{"compound": "Al3Cu3FH2Sc", "space_group": "P6_3/mmc", "method": "ML-PBEsol", "estimated band gap [eV]": 0.00}